Predictions of a model fitted to DFT for known or invented materials (not calculations):

With ML-r2SCAN, we obtain for CdZrAsP in Cc an electronic permittivity of 15.1.
Calculations on Ba₂MgSbAs in Cmc2₁ with ML-r2SCAN yield an electronic permittivity by r2SCAN of 8.3.
Calculations on Mg₃Al₄Si₃W₅N₂₀ in I-4 with ML-r2SCAN yield an electronic permittivity of 5.63.
With ML-r²SCAN and HSE06, we obtain for Ba2MnGaRuO8 in P21/m an electronic permittivity of 5.10.